Machine-learning estimates, not calculations

According to ML-estimated r²SCAN+rVV10, orthorhombic LaRh(111) on an orthorhombic Y₃Ge₅(001) substrate has a work of separation per unit area of 2.2 J m⁻².
According to ML-estimated r²SCAN+rVV10, tetragonal CaO₂(001) on an orthorhombic P(010) substrate has a work of separation per unit area of 1.3 J m⁻².
At the ML-estimated r²SCAN+rVV10 level, hexagonal Be(0001) on a cubic SrO(100) substrate (remark: this method failed a lab check: work of separation) shows a work of separation per unit area of 0.7 J m⁻².
According to ML-estimated r²SCAN+rVV10, hexagonal Mo₂GaC(10-12) on a hexagonal Ti(10-10) substrate has a work of separation per unit area of 5.6 J m⁻².
At the ML-estimated r²SCAN+rVV10 level, rhombohedral RbHoSe₂(0001) on a trigonal Ag₂BaS₂(0001) substrate shows a work of separation per unit area of 0.7 J m⁻².
At the ML-estimated r²SCAN+rVV10 level, hexagonal NbSi₂(10-10) on an orthorhombic antiperovskite Ca₃AsN(100) substrate (remark: this method failed a lab check: work of separation) shows a work of separation per unit area of 2.5 J m⁻².
According to ML-estimated r²SCAN+rVV10, cubic YPd₃(100) on a NaCl-type ThP(100) substrate has a work of separation per unit area of 3.1 J m⁻².
At the ML-estimated r²SCAN+rVV10 level, P4/mmm Ca3BN3(110) on P41212 SiO2(101) shows a work of separation per unit area of 2.9 J m⁻².
According to ML-estimated r²SCAN+rVV10, monoclinic TaSe₃(001) on a rhombohedral NiS(11-20) substrate has a work of separation per unit area of 0.5 J m⁻².
At the ML-estimated r²SCAN+rVV10 level, monoclinic TaSb₂(20-1) on a L21 Co₂MnGe(100) substrate shows a work of separation per unit area of 2.9 J m⁻².
According to ML-estimated r²SCAN+rVV10, orthorhombic ThS₂(011) on an orthorhombic Sr₂SnS₄(010) substrate has a work of separation per unit area of 0.9 J m⁻².
According to ML-estimated r²SCAN+rVV10, cubic SrPd₂(100) on a tetragonal Zr₃Te(100) substrate has a work of separation per unit area of 2.8 J m⁻².
According to ML-estimated r²SCAN+rVV10, hexagonal Tb(0001) on a hexagonal MgB₂(10-11) substrate has a work of separation per unit area of 3 J m⁻².
At the ML-estimated r²SCAN+rVV10 level, α-Ta(110) on an inverse perovskite Ti₃InN(100) substrate shows a work of separation per unit area of 4 J m⁻².
According to ML-estimated r²SCAN+rVV10, tetragonal Li₂CN₂(100) on a rhombohedral SrZrN₂(10-14) substrate has a work of separation per unit area of 0.7 J m⁻².
At the ML-estimated r²SCAN+rVV10 level, rhombohedral Ti₈C₅(01-12) on a tetragonal CdZnTe₂(112) [zincblende (110)] substrate (remark: this method failed a lab check: work of separation) shows a work of separation per unit area of 1.5 J m⁻².
According to ML-estimated r²SCAN+rVV10, hexagonal PtSb(10-10) on a rhombohedral RbDyS₂(0001) substrate (remark: this method failed a lab check: work of separation) has a work of separation per unit area of 0.3 J m⁻².
According to ML-estimated r²SCAN+rVV10, cubic ZnGa₂O₄(110) on a tetragonal AlInAs₂(112) [zincblende (110)] substrate has a work of separation per unit area of 1.4 J m⁻².
According to ML-estimated r²SCAN+rVV10, P63/mmc Cr2AlC(0001) on P42/nmc ZrO2(001) (remark: this method failed a lab check: work of separation) has a work of separation per unit area of 2.3 J m⁻².
At the ML-estimated r²SCAN+rVV10 level, hexagonal Sc₅Ge₃(0001) on a trigonal La₂O₂Se(0001) substrate (remark: this method failed a lab check: work of separation) shows a work of separation per unit area of 1.5 J m⁻².
At the ML-estimated r²SCAN+rVV10 level, Pnma SnS(100) on F-43m SiC(110) shows a work of separation per unit area of 1.5 J m⁻².
According to ML-estimated r²SCAN+rVV10, P6/mmm ScB2(0001) on P42/mnm MoO2(100) has a work of separation per unit area of 4.1 J m⁻².
At the ML-estimated r²SCAN+rVV10 level, cubic Ca(110) on a trigonal CaCd₂Sb₂(0001) substrate (remark: this method failed a lab check: work of separation) shows a work of separation per unit area of 1.7 J m⁻².
According to ML-estimated r²SCAN+rVV10, cubic Pd₃Sn(111) on a NaCl-type ThP(100) substrate has a work of separation per unit area of 2.3 J m⁻².
According to ML-estimated r²SCAN+rVV10, Sr₂TiO₄(001) with a Pt₃Sn(111) overlayer (remark: this method failed a lab check: a work of adhesion's change between two substrates) has an interface separation energy of 1 J m⁻².
At the ML-estimated r²SCAN+rVV10 level, MgGa₂O₄(001) with a Cd(0001) overlayer (remark: this method failed a lab check: a work of adhesion's change between two substrates) shows an interface separation energy of 0.5 J m⁻².
According to ML-estimated r²SCAN+rVV10, body-centered cubic Mo(110) on an orthorhombic Ca₃GeO(110) substrate (remark: this method failed a lab check: work of separation) has a work of separation per unit area of 2.1 J m⁻².
At the ML-estimated r²SCAN+rVV10 level, Im-3m Mo(100) on P63/mmc Ta3AlC2(0001) shows a work of separation per unit area of 5.1 J m⁻².
At the ML-estimated r²SCAN+rVV10 level, tetragonal SnO(001) on a chalcopyrite CaGeN₂(001) substrate shows a work of separation per unit area of 0.8 J m⁻².
At the ML-estimated r²SCAN+rVV10 level, Pnma Co2Si(001) on P2/c ScNbO4(010) (remark: this method failed a lab check: work of separation) shows a work of separation per unit area of 1 J m⁻².
According to ML-estimated r²SCAN+rVV10, tetragonal PdHg(110) on a cubic AlSb(111)B substrate (remark: this method failed a lab check: work of separation) has a work of separation per unit area of 1.4 J m⁻².
At the ML-estimated r²SCAN+rVV10 level, Im-3m Cs(100) on I4/mmm Ba2ZrO4(001) (remark: this method failed a lab check: work of separation) shows a work of separation per unit area of 0.2 J m⁻².